a-SiLaON (30.8 at.% Si, 10.3 at.% La, 22.4 at.% O and 36.5 at.% N) | ML-r2SCAN+rVV10 (remark: a learned potential made the glass) | formation energy: -1.98 eV/atom
Zn contact to Cd2SeTe(001) | ML-r2SCAN | interface energy: 0.39 J/m²